Calculated results with some random noise added

Compound; Space group; System; Functional; Fixed-charge binding energy (q = +2) [eV]
monoclinic HfO2; P21/c; nearest-neighbour pair of a single Ti atom replacing Hf and the Li_i defect; approximate HSE06; -0.2